ZrSn3O8 [Immm], (010) slab, from the bulk band edges by ML-HSE06 → valence band maximum below the vacuum level 8.91 eV
β-(In0.25Ga0.75)2O3/β-Al1.25In0.5Ga0.25O3 heterostructure on a (−201) β-Ga2O3 substrate by an ML model of a dielectric-dependent hybrid+SOC (remark: this method failed a lab check) → Ev(first layer) - Ev(second layer) 0.25 eV
Na2CdF4 [Pbam] by ML-r²SCAN → electron effective mass m* 0.56 m_e
SiGe(001) covered by Zr5Si3 by ML-r²SCAN → energy per unit interface area 0.78 J/m²
LaAl0.25Sc0.75O3/BaZrO3 heterostructure on a (001) PrScO3 substrate by an ML model of a dielectric-dependent hybrid+SOC (remark: this method failed a lab check) → Ev(first layer) - Ev(second layer) 0.42 eV
ScP [Fm-3m] by ML-r²SCAN → bulk resistivity at room temperature 16.6 μΩ cm
Cd3Ag2Se10 [Imma] by ML-HSE06 → high-frequency relative permittivity 8.2
Ag2UW2O10 [Pnma] by ML-r²SCAN → mh* 5.3 m_e
Sr8Ga16S31 [P1] by ML-r²SCAN → mh* 5.7 m_e
β-Al0.75In0.25GaO3/β-Al1.5In0.25Ga0.25O3 heterostructure on a (010) β-Al0.75Ga1.25O3 substrate by an ML model of a dielectric-dependent hybrid+SOC (remark: this method failed a lab check) → Ev(first layer) - Ev(second layer) 0.24 eV
scandium(III) oxide [Pbcn], (110) slab, from the bulk band edges by ML-r2SCAN+U → valence band maximum below the vacuum level 6.30 eV
V [Im-3m], dilute Si solute by ML-r²SCAN → solution energy referenced to the solute's elemental chemical potential -1.56 eV